Estimated by a model fitted to DFT

We ran ML-predicted HSE06 on the Nb_Hf-W_Hf complex in monoclinic HfO2 (remark: shallow levels aren't counted) and found that its ε(+3/+2) measured down from the conduction band edge is 3.02 eV.